Machine-learning estimates, not calculations

Formula & Space group & Case & Theory & Remark & Result \\
\hline
4H-SiC & - & Ge_C-Pt_Si pair & ML-predicted HSE06 & - & binding energy (positive if they attract) (Ge_C(+1) + Pt_Si(+1) → Ge_C–Pt_Si(+2)) 0.97 eV \\
monoclinic HfO2 & P21/c & P on Hf's site next to interstitial O & ML-predicted HSE06 & shallow levels aren't counted & ε(+2/+1) − E_V 0.9 eV \\